# Predictions of a model fitted to DFT (not calculations)

Formula	Method	Remark	Conduction band discontinuity ΔEc (positive if higher in the second layer) [eV]
interface of In0.875Ga0.125P0.4375Sb0.5625 with In0.1875Al0.0625Ga0.75Sb, strained to InAs (001)	ML-HSE06+SOC	this method failed a lab check	0.39
interface of Al0.9375Ga0.0625Sb with In0.6875Al0.3125As, strained to In0.0625Al0.9375As (001)	ML-HSE06+SOC	this method failed a lab check	-0.23
interface of ZnO with In0.125Al0.875N, strained to Al0.1875Ga0.8125N (10−10)	ML-HSE06+SOC	this method failed a lab check	0.91
interface of In0.4375Ga0.5625As0.75Sb0.25 with AlAs0.375Sb0.625, strained to In0.875Al0.125P (001)	ML-HSE06+SOC	this method failed a lab check	0.67
Hg0.1875Mg0.8125S/Ge on GaAs(110)	ML-HSE06+SOC	this method failed a lab check	0.06
interface of GaAs0.875Sb0.125 with In0.1875Al0.625Ga0.1875P, strained to GaAs (001)	ML-HSE06+SOC	this method failed a lab check	-0.03
interface of AlAs with InP, strained to GaAs (001)	ML-HSE06+SOC	this method failed a lab check	-0.30
interface of AlAs with In0.25Ga0.75As0.3125P0.6875, strained to InAs0.875P0.125 (001)	ML-HSE06+SOC	this method failed a lab check	-0.32
interface of Si0.96875Sn0.03125 with Ge, strained to Si0.5Ge0.5 (001)	ML-HSE06+SOC	this method failed a lab check	0.62
interface of Ge0.875Sn0.125 with Si0.21875Ge0.78125, strained to Si (001)	ML-HSE06+SOC	this method failed a lab check	0.04
interface of GaAs0.9375P0.0625 with AlP, strained to Al0.4375Ga0.5625P (001)	ML-HSE06+SOC	this method failed a lab check	-0.57
Al0.75Ga0.25Sb/In0.375Ga0.625As0.6875Sb0.3125 on GaAs(110)	ML-HSE06+SOC	this method failed a lab check	-0.01
interface of CdSe0.8125Te0.1875 with AlSb, strained to In0.75Al0.25As (001)	ML-HSE06+SOC	this method failed a lab check	1.11
AlP/Al0.375Ga0.625As on In0.25Ga0.75As(001)	ML-HSE06+SOC	this method failed a lab check	0.52
interface of Zn0.5Mg0.5Se with Cd0.3125Mg0.6875S, strained to InP (110)	ML-HSE06+SOC	this method failed a lab check	-0.10
interface of Hg0.5Zn0.5Se with GaAs0.6875Sb0.3125, strained to InP (001)	ML-HSE06+SOC	this method failed a lab check	0.57